# Predictions of a model fitted to DFT for known or invented materials (not calculations)

ML-r²SCAN run on tetragonal LaPtIn6 (space group P4/mmm) finished: interband ε2 (2 eV) = 27.5